| Crystal | Space group | Functional | Estimated hydrostatic deformation potential of the gap (dE_g/dlnV) [eV] |
|---|---|---|---|
| RaMo(AsO4)2 | P-3 | ML-r²SCAN+U | -0.25 |
| Ge2O3(SeO4) | Pmn21 | ML-r²SCAN+rVV10 | -0.56 |
| monoclinic Ru₂NiBaS₈ | C2/m | ML-r²SCAN+U | 1.24 |
| monoclinic Sn₅BaTe₆ | C2/m | ML-r²SCAN+rVV10 | 2.69 |
| monoclinic NbC₂H₆SeCl₅ | P2₁ | ML-r²SCAN+rVV10 | 0.69 |
| triclinic La₄Cu₂Sb₂H₄SI₂ | P1̄ | ML-r²SCAN+rVV10 | 1.05 |
| triclinic PbGe₂O₅ | P1̄ | ML-r2SCAN meta-GGA | -1.52 |
| orthorhombic Ni₂Ca₃O₅ | Immm | ML-r²SCAN+U | 0.27 |
| PbSO4 | Pmn21 | ML-r2SCAN meta-GGA | -2.31 |
| cubic Cr₄AlAgTe₈ | F4̄3m | ML-r2SCAN meta-GGA | 0.95 |
| triclinic Hg₄ZnBe₂MgTe₈ | P1̄ | ML-r²SCAN+rVV10 | -3.53 |
| tetragonal Zr₇HfO₁₆ | I4̄m2 | ML-r2SCAN meta-GGA | -0.27 |
| monoclinic VSnO₃F | C2/m | ML-r2SCAN meta-GGA | 1.63 |
| tetragonal Cs₂Mn₃SiBi₂O₁₂ | I4̄ | ML-r²SCAN+U | -1.02 |
| triclinic Al₂FeTeS₃ | P1 | ML-r2SCAN meta-GGA | 0.82 |
| tetragonal AgGa₂P | I4̄2d | ML-r²SCAN+rVV10 | -3.15 |
| orthorhombic SbSeBr | Pnma | ML-r²SCAN+rVV10 | 0.91 |
| trigonal PtCs₂F₆ | P3̄m1 | ML-r2SCAN meta-GGA | -0.08 |
| tetragonal RuCdTeO₆ | P4₂nm | ML-r2SCAN meta-GGA | -0.40 |
| triclinic LaC₄O₄F₆ | P1̄ | ML-r²SCAN+rVV10 | 0.27 |
| MgGa4B8S19 | P-3c1 | ML-r2SCAN meta-GGA | 0.08 |
| monoclinic Ni₂FeV₂BaO₁₂ | C2 | ML-r²SCAN+U | -0.38 |
| monoclinic PtCeNi₂O₆ | C2/m | ML-r²SCAN+U | -0.49 |
| BaSrTa4N8 | P-31m | ML-r2SCAN meta-GGA | -0.38 |